Neural-network predictions for real and hypothetical materials (not calculations):

- amorphous B0.6Nb0.4O1.9 on Ga2AsP: ML-r²SCAN with hybrid band edges (remark: a learned potential made the glass; this method failed a lab check) conduction-edge offset (B₀.₆Nb₀.₄O₁.₉ minus Ga₂AsP) 0.6 eV
- a-Sc₂O₃ on single-layer MoSe₂: ML-r²SCAN with hybrid band edges (remark: a learned potential made the glass; this method failed a lab check) conduction-edge offset (Sc₂O₃ minus MoSe₂) 2.4 eV
- a-Dy₀.₇Ge₀.₃O₁.₄₁N₀.₁₆ on GaN: ML-r²SCAN with hybrid band edges (remark: a learned potential made the glass; this method failed a lab check; 4f levels left out) conduction-edge offset (Dy₀.₇Ge₀.₃O₁.₄₁N₀.₁₆ minus GaN) 1.4 eV
- a-Hf₀.₆B₀.₄O₁.₈ on InP: ML-r²SCAN with hybrid band edges (remark: a learned potential made the glass; this method failed a lab check) conduction-edge offset (Hf₀.₆B₀.₄O₁.₈ minus InP) 3.2 eV
- a-Ta₀.₆Al₀.₄O₁.₈N₀.₂ on 4H-SiC: ML-r²SCAN with hybrid band edges (remark: a learned potential made the glass; this method failed a lab check) conduction-edge offset (Ta₀.₆Al₀.₄O₁.₈N₀.₂ minus 4H-SiC) 0.3 eV
- amorphous Y0.7B0.3O0.91N0.39 on GaN: ML-r²SCAN with hybrid band edges (remark: a learned potential made the glass; this method failed a lab check) conduction-edge offset (Y₀.₇B₀.₃O₀.₉₁N₀.₃₉ minus GaN) 1.6 eV
- a-Sr₀.₇Si₀.₃O₁.₃ on single-layer WSe₂: ML-r²SCAN with hybrid band edges (remark: a learned potential made the glass; this method failed a lab check) conduction-edge offset (Sr₀.₇Si₀.₃O₁.₃ minus WSe₂) 3.0 eV
- amorphous Si0.6Dy0.4O1.8 on 4H-SiC: ML-r²SCAN with hybrid band edges (remark: a learned potential made the glass; this method failed a lab check; 4f levels left out) conduction-edge offset (Si₀.₆Dy₀.₄O₁.₈ minus 4H-SiC) 1.9 eV
- a-Nb₀.₆Si₀.₄O₂.₃ on Si: ML-r²SCAN with hybrid band edges (remark: a learned potential made the glass; this method failed a lab check) conduction-edge offset (Nb₀.₆Si₀.₄O₂.₃ minus Si) 0.5 eV
- a-Ti₀.₉Be₀.₁O₁.₉ on 4H-SiC: ML-r²SCAN with hybrid band edges (remark: a learned potential made the glass; this method failed a lab check) conduction-edge offset (Ti₀.₉Be₀.₁O₁.₉ minus 4H-SiC) -0.4 eV
- a-Zn₀.₇In₀.₃O₀.₉₉N₀.₁₁ on Ge: ML-r²SCAN with hybrid band edges (remark: a learned potential made the glass; this method failed a lab check) conduction-edge offset (Zn₀.₇In₀.₃O₀.₉₉N₀.₁₁ minus Ge) -0.4 eV
- a-Al₀.₈B₀.₂O₀.₉₁N₀.₃₉ on 4H-SiC: ML-r²SCAN with hybrid band edges (remark: a learned potential made the glass; this method failed a lab check) conduction-edge offset (Al₀.₈B₀.₂O₀.₉₁N₀.₃₉ minus 4H-SiC) 1.1 eV
- a-Al₀.₇P₀.₃O₁.₃₁N₀.₃₃ on InGaAs₂: ML-r²SCAN with hybrid band edges (remark: a learned potential made the glass; this method failed a lab check) conduction-edge offset (Al₀.₇P₀.₃O₁.₃₁N₀.₃₃ minus InGaAs₂) 3.6 eV
- amorphous Al1O0.6N0.6 on InGaSb2: ML-r²SCAN with hybrid band edges (remark: a learned potential made the glass; this method failed a lab check) conduction-edge offset (Al₁O₀.₆N₀.₆ minus InGaSb₂) 2.4 eV
- a-Hf₀.₇Sc₀.₃O₁.₁₃N₀.₄₈ on Si: ML-r²SCAN with hybrid band edges (remark: a learned potential made the glass; this method failed a lab check) conduction-edge offset (Hf₀.₇Sc₀.₃O₁.₁₃N₀.₄₈ minus Si) 1.0 eV
- amorphous HoN on Si: ML-r²SCAN with hybrid band edges (remark: a learned potential made the glass; this method failed a lab check; 4f levels left out) conduction-edge offset (HoN minus Si) 0.3 eV
- a-Sr₀.₆Ge₀.₄O₁.₂N₀.₁₃ on GaN: ML-r²SCAN with hybrid band edges (remark: a learned potential made the glass; this method failed a lab check) conduction-edge offset (Sr₀.₆Ge₀.₄O₁.₂N₀.₁₃ minus GaN) 1.3 eV
- a-Sr₀.₅La₀.₅O₀.₉₁Zr₀.₃₉ on GaN: ML-r²SCAN with hybrid band edges (remark: a learned potential made the glass; this method failed a lab check) conduction-edge offset (Sr₀.₅La₀.₅O₀.₉₁Zr₀.₃₉ minus GaN) 0.9 eV
- a-Ti₀.₉P₀.₁O₂.₀₅ on 4H-SiC: ML-r²SCAN with hybrid band edges (remark: a learned potential made the glass; this method failed a lab check) conduction-edge offset (Ti₀.₉P₀.₁O₂.₀₅ minus 4H-SiC) -0.2 eV
- a-Al₀.₅Si₀.₅N₁.₁₇ on Ge: ML-r²SCAN with hybrid band edges (remark: a learned potential made the glass; this method failed a lab check) conduction-edge offset (Al₀.₅Si₀.₅N₁.₁₇ minus Ge) 2.1 eV
- amorphous Ge0.9Ga0.1O1.95 on GaSb: ML-r²SCAN with hybrid band edges (remark: a learned potential made the glass; this method failed a lab check) conduction-edge offset (Ge₀.₉Ga₀.₁O₁.₉₅ minus GaSb) 0.9 eV
- a-Ba₀.₇Al₀.₃O₁.₁₅ on 4H-SiC: ML-r²SCAN with hybrid band edges (remark: a learned potential made the glass; this method failed a lab check) conduction-edge offset (Ba₀.₇Al₀.₃O₁.₁₅ minus 4H-SiC) 0.3 eV
- a-Sc₀.₇Zr₀.₃O₁.₆₅ on InGaAs₂: ML-r²SCAN with hybrid band edges (remark: a learned potential made the glass; this method failed a lab check) conduction-edge offset (Sc₀.₇Zr₀.₃O₁.₆₅ minus InGaAs₂) 2.7 eV
- a-Lu₀.₅Sr₀.₅O₀.₉₁N₀.₂₃ on GaN: ML-r²SCAN with hybrid band edges (remark: a learned potential made the glass; this method failed a lab check) conduction-edge offset (Lu₀.₅Sr₀.₅O₀.₉₁N₀.₂₃ minus GaN) 0.9 eV